Q: What does ML-r²SCAN give for CeY2Ti6N10 (F-43m)?
A: The ε″ (interband, 1 eV) is 9.

Q: What does ML-r²SCAN give for CaIr2Sb3 (Cmcm)?
A: The lowest plasmon frequency is 17 eV.

Q: What does ML-r²SCAN give for Cr₄AuGaC₂ (P6̄m2)?
A: The hyperbolic bandwidth is 0.00 eV.

Q: What does ML-r2SCAN+U shifted to the HSE06 gap give for RbKPdTeO5 (C2/m)?
A: The long-wavelength Δn is 0.18.

Task: estimate the ML-r²SCAN result for AgAlYS₄ (Imma).
Answer: bulk modulus 70 GPa

Q: What does ML-r²SCAN give for GaSnIrS₂ (Cm)?
A: The band strength A of the most intense IR absorption is 265 km/mol.

Q: What does ML-r²SCAN give for Ca₆GdMo₃O₁₄F (C2/m)?
A: The m*_DOS,h is 6 mₑ.

Task: estimate the ML-r²SCAN result for Na₂NiS₂ (Cmc2₁).
Answer: m*_DOS,h 5 mₑ